Estimates, from a fitted model

For each compound: ML-estimated band gap energy [eV]; ML-estimated volume modulus [GPa]; ML-estimated polycrystalline shear modulus [GPa]; ML-estimated elastic modulus [GPa]
Ca2RbSb3O10: 3.95 121 68 171
Y3Ga3Cl4O23: 6.25 54 25 64
CuPSe3: 1.67 27.9 13 34.0
ZrPbO4: 2.91 172 56 146
Sr2Sb2Se0.5S2.5O2 (No. 14): 2.06 38.9 21 51
RuCaTeO6: 1.10 98 45 121
K3Nb4AsSe17: 1.42 20.3 11 27.3
CaGd0.8Lu0.2AlO4: 6.14 158 90 221